Neural-network predictions for real and hypothetical materials.

According to ML-r²SCAN with HSE06 band edges, Mg on Na's site in NaAgZnF4 (Imma) (in the growth that favours it most) (remark: further charges may be stable) has a formation energy with Fermi level in mid gap of 0.92 eV.
According to ML-r²SCAN with HSE06 band edges, substitutional N on the Se site in RhSbSe (P213) (optimal growth conditions for forming the defect) (remark: further charges may be stable) has a formation energy with Fermi level in mid gap of 3.83 eV.
According to ML-r²SCAN with HSE06 band edges, substitutional N on the S site in Cu2CdGeSe2S2 (Fmm2) (optimal growth conditions for forming the defect) (remark: further charges may be stable) has a formation energy with Fermi level in mid gap of 2.62 eV.
According to ML-r²SCAN with HSE06 band edges, a H interstitial defect in P4S5 (P21/m) (optimal growth conditions for forming the defect) (remark: further charges may be stable) has a formation energy with Fermi level in mid gap of 1.48 eV.